Surrogate-model predictions

NbAu2(10-11)/Rb2O(111) interface by estimated r2SCAN+rVV10 (remark: this method failed a lab check: work of separation) -> work per unit area to separate the interface into two free surfaces 0.69 J m⁻²